Estimates from a network trained on simulations for possibly hypothetical materials (not simulated directly)

Formula & Space group & Case & Functional & Remark & Result \\
\hline
NbTa3Ga2C2 & P3m1, trigonal & - & ML-DFT-r2SCAN & - & imaginary part of the interband dielectric function at 0.5 eV 33.3 \\
Li2TiAl & Fm-3m & - & ML-DFT-r2SCAN & - & Poisson's ratio 0.208 \\
Mg11ZnSe12 & P3m1, trigonal & - & ML-r2SCAN+rVV10 & - & phonon zero-point energy EZP 35.0 meV atom⁻¹ \\
Zn4MnSe5 & I-4, tetragonal & Li dopant on a Zn site, growth conditions most conducive to defect formation & ML-r2SCAN with HSE06 band edges & further charges may be stable & defect formation energy at the valence band maximum (q = 0) 1.04 eV \\
ZnAl2O2Te2 & C2, monoclinic & - & ML-DFT-r2SCAN & - & n-type DOS effective mass 0.40 m0 \\
AgPtPd2 & Cmcm & - & ML-DFT-r2SCAN & - & elastic stiffness constant C44 59.7 GPa \\
a-Ga0.71In0.2Sn0.09O1.55 & - & - & ML-r2SCAN+rVV10 & a learned potential made the glass & mean bond distance 1.972 angstrom \\
Cu2TaO4I & P-1 & - & ML-r2SCAN+U+rVV10 & - & magnetisation μ0M 0.005 T \\
ScNiSi & Pnma, orthorhombic & - & ML-DFT-r2SCAN & - & optical dielectric constant (real part, 633 nm) 3.4 \\
Cr24Ga6SiP2 & I-42d, tetragonal & - & ML-DFT-r2SCAN & - & volumetric mass density 6.67 g/cm3 \\
GaP3O9 & C2/c, monoclinic & - & ML-DFT-HSE06 & - & refractive index 1.575 \\
Ni2HfO4 & Cmmm, orthorhombic & - & ML-r2SCAN+U & - & magnetisation μ0M 0.000 T \\
C14H21BrO4 & P-1, triclinic & - & ML-r2SCAN + SOC & - & linear spin-splitting coefficient for holes 0.0000 eV Å \\
La5Pd2Sb & I4/mcm, tetragonal & - & ML-DFT-r2SCAN & - & ρλ product along the best axis 28.4 ×10⁻¹⁶ Ω m² \\
cubic KCl(100)/α-GaGeTe(0001) interface & - & - & ML-r2SCAN+rVV10 & - & interface dipole Δ -0.15 eV \\
(100)-oriented Ba2MgReO6 surface & Fm-3m, cubic & - & ML-DFT-r2SCAN & - & azimuthally averaged tensile surface stress 1.63 N/m \\